Estimates for ideal, clean interfaces

At the estimated r²SCAN+rVV10 level, Pnma SrSnO3(001) on Fm-3m BaO(100) shows a work of separation per unit area of 0.73 J m-2.